| Formula | Symmetry | System | Functional | Remark | Result |
|---|---|---|---|---|---|
| amorphous Si78Sc22 oxynitride with 28% N | - | - | ML-r²SCAN | a learned potential made the glass | formation energy -2.47 eV per atom |
| tetragonal ScOCl (scandium oxychloride) | No. 129 | - | ML-r²SCAN | - | ε(0) 13.9 |
| a-Al$_2$O$_3$-La$_2$O$_3$-SiO$_2$ (33.3 mol% SiO$_2$ and 27.5 mol% La$_2$O$_3$, balance Al$_2$O$_3$) | - | - | ML-r²SCAN | a learned potential made the glass | estimated E$_g$ including tail states 4.30 eV |
| monoclinic Si$_6$O$_2$Cl$_4$ | No. 14 | - | ML-HSE | - | estimated E$_{gap}$ 2.02 eV |
| trigonal Pd$_3$P$_2$S$_8$(0001) covered by cubic ScNiBi(110) | - | - | ML-r2SCAN+rVV10 with HSE06 band edges | - | valence band step from Pd$_3$P$_2$S$_8$ to ScNiBi 1.93 eV |
| LaCuOSe | P4/nmm | F on Se's site, in the growth that favours it most | ML-r2SCAN with HSE06 band edges | further charges may be stable | energy of defect formation with the Fermi level at the gap centre 2.19 eV |
| amorphous SiO2/HfO2 with an oxide layer of 75% Na and 25% Ga | - | - | ML-r²SCAN | a learned potential made the glass; this method failed a lab check; the HfO2 is largely crystalline | shift in threshold voltage -1.212 V |
| monoclinic Y$_4$Zr$_3$O$_{12}$ | No. 12 | - | ML-r²SCAN | - | formation energy -3.82 eV per atom |
| amorphous Fe$_{88}$Mo$_{12}$ alloy (2.122 g/cm3) | - | - | ML-r2SCAN+rVV10 | a learned potential made the glass | Young's modulus 164 GPa |
| orthorhombic CoB (cobalt monoboride) | No. 63 | - | ML-r2SCAN, quasi-harmonic to first order | - | average linear CTE at room temperature (r2SCAN) 7.5 ppm/K |
| orthorhombic In$_3$AsSe$_2$ | No. 71 | - | ML-r2SCAN, quasi-harmonic to first order | - | average linear CTE at room temperature (r2SCAN) 17.8 ppm/K |
| Fe(110)/orthorhombic perovskite-type LaGaO$_3$(100) stack | - | - | ML-r2SCAN+rVV10 with HSE06 band edges | - | n-type Schottky barrier 1.72 eV |